Surrogate-model predictions

With estimated r2SCAN+rVV10, we obtain for P63/m Nb3Se4(10-10) on Fm-3m LaH2(111) a work of separation (WoS) of 1.39 J/m².